Estimated by a model fitted to DFT

Within ML-predicted r2SCAN+rVV10, Pnma SrNbO3(100) on Pm-3m LaCd(100) is found to have a work of separation of 1.7 J/m2. NbGa₃(001) grown on YCuS₂(100) was studied in ML-predicted r2SCAN+rVV10 (remark: this method failed a lab check: work of separation), where its work of separation equals 1.15 J/m2. Y₂C₃(100) grown on PrMg(100) was studied in ML-predicted r2SCAN+rVV10, where its work of separation equals 2.07 J/m2. Within ML-predicted r2SCAN+rVV10, Ca(111) on Ti-ended Ti2AlN(0001) (211 MAX structure) (remark: this method has passed no lab check, and failed one on pairs that react) is found to have a work of separation of 2.41 J/m2. F-43m NiMnSb(111) on P-3m1 Pd3P2S8(0001) was studied in ML-predicted r2SCAN+rVV10 (remark: this method failed a lab check: work of separation), where its work of separation equals 1.88 J/m2. Within ML-predicted r2SCAN+rVV10, Pnma Ni3B(010) on Pnma BaI2(001) (remark: this method failed a lab check: work of separation) is found to have a work of separation of 1.27 J/m2. MgMoN₂(101̄0) grown on ZnO(112̄0) was studied in ML-predicted r2SCAN+rVV10, where its work of separation equals 1.13 J/m2. Within ML-predicted r2SCAN+rVV10, Ga(111) grown on IrF₃(101̄4) (remark: this method failed a lab check: work of separation) is found to have a work of separation of 2.9 J/m2. Within ML-predicted r2SCAN+rVV10, Mo(100) grown on IrAs₃(100) (remark: this method failed a lab check: work of separation) is found to have a work of separation of 3.83 J/m2. Within ML-predicted r2SCAN+rVV10, I-42m Cu2ZnGeSe4(001) on Ibam SiS2(010) is found to have a work of separation of 0.39 J/m2. Within ML-predicted r2SCAN+rVV10, TaRu(101) grown on Mg₃NF₃(100) (remark: this method failed a lab check: work of separation) is found to have a work of separation of 2.24 J/m2. Pnma Cr3C2(101) on P63/mmc AgAlO2(10-10) was studied in ML-predicted r2SCAN+rVV10 (remark: this method failed a lab check: work of separation), where its work of separation equals 2.1 J/m2. NiAs(101̄0) grown on Nb₅Si₃(110) was studied in ML-predicted r2SCAN+rVV10, where its work of separation equals 3.16 J/m2. Ir(111) on ZrSi(111) (FeB structure) was studied in ML-predicted r2SCAN+rVV10 (remark: this method has passed no lab check, and failed one on pairs that react), where its work of separation equals 4.26 J/m2. Within ML-predicted r2SCAN+rVV10, PtF₄(110) grown on Ca₂SnO₄(010) is found to have a work of separation of 2.39 J/m2. Within ML-predicted r2SCAN+rVV10, La₂BiO₂(103) grown on AlNbO₄(001) (remark: this method failed a lab check: work of separation) is found to have a work of separation of 0.95 J/m2. CuS(0001) grown on NiTe₂(0001) was studied in ML-predicted r2SCAN+rVV10, where its work of separation equals 0.98 J/m2. Within ML-predicted r2SCAN+rVV10, R-3m CdCl2(0001) on R-3m RbTmO2(0001) is found to have a work of separation of 0.22 J/m2. Pb(001) on HfSi(210) (FeB structure) was studied in ML-predicted r2SCAN+rVV10 (remark: this method has passed no lab check, and failed one on pairs that react), where its work of separation equals 1.28 J/m2. Within ML-predicted r2SCAN+rVV10, TiAl(110) grown on CrB₄(101) is found to have a work of separation of 4.32 J/m2. Ir₂Si(001) grown on Hf(101̄0) was studied in ML-predicted r2SCAN+rVV10, where its work of separation equals 4.99 J/m2. Ir(111) on top of N-terminated Ti₃AlN(001) (antiperovskite type) was studied in ML-predicted r2SCAN+rVV10 (remark: this method has passed no lab check, and failed one on pairs that react), where its work of separation equals 4.63 J/m2. Within ML-predicted r2SCAN+rVV10, Pm-3m Cu3Au(100) on Pm-3m ScPd3(100) is found to have a work of separation of 3.31 J/m2. Within ML-predicted r2SCAN+rVV10, PbS(110) grown on Ca₃PN(110) is found to have a work of separation of 1.02 J/m2. I4/mmm In(001) on P63/mmc WS2(0001) was studied in ML-predicted r2SCAN+rVV10 (remark: this method failed a lab check: work of separation), where its work of separation equals 0.37 J/m2. ScNi₂(110) grown on NbP(001) was studied in ML-predicted r2SCAN+rVV10, where its work of separation equals 4.61 J/m2. Within ML-predicted r2SCAN+rVV10, Rb₂CaH₄(001) grown on BAs(110) is found to have a work of separation of 0.3 J/m2. Within ML-predicted r2SCAN+rVV10, Zr₅Si₃(101̄0) grown on HfGe₂(021) is found to have a work of separation of 3 J/m2. Within ML-predicted r2SCAN+rVV10, Ru(101̄0) grown on PdTe(101̄1) is found to have a work of separation of 2.87 J/m2. Within ML-predicted r2SCAN+rVV10, Ba₂ZrO₄(001) grown on cubic GeTe(100) is found to have a work of separation of 0.87 J/m2. Re(0001) on top of Sc-terminated ScB₂(112̄1) (aluminium diboride type) was studied in ML-predicted r2SCAN+rVV10 (remark: this method has passed no lab check, and failed one on pairs that react), where its work of separation equals 2.97 J/m2. Within ML-predicted r2SCAN+rVV10, Ni(111) grown on In₂Si₂O₇(110) (remark: this method failed a lab check: work of separation) is found to have a work of separation of 1.53 J/m2.